Estimates, from a fitted model

# ML-estimated C11 [GPa]; ML-estimated shear modulus μ [GPa]; ML-estimated formation enthalpy [eV/atom]; ML-estimated Young's modulus [GPa]
BaZn: 38.9 12.9 -0.20 31.8
W0.25Ir0.75Si2: 296 91 -0.39 228
KBaCl3: 44.4 10.1 -2.67 25.4
Pb(HS)2: 29.2 8.7 -0.27 22.2
Sr6Fe5SeS10Br11: 49.5 13.1 -1.41 33.8
B0.17Fe0.83: 275 89 -0.11 235
TiFeCo: 242 72 -0.33 194
WTaV: 338 76 -0.06 207
Cs3ZnCr2In3Se10: 43.5 13.2 -0.96 34.2
Mg2Au9: 171 31.9 -0.25 91
Gd5Sn3: 118 36.2 -0.81 89
F2: 6.3 3.52 -0.22 8.9
K2TlZn2F7: 105 26.6 -2.66 68
V2.59Ga1.41: 247 84 -0.22 211
AuAlCu2: 161 41.1 -0.24 111
B5Si3 (I4/mcm): 297 122 -0.07 287